formula  space group  functional  θD [K]
C₁₄H₁₈Cl₂F₂N₂  P1̄  ML-r2SCAN+rVV10  295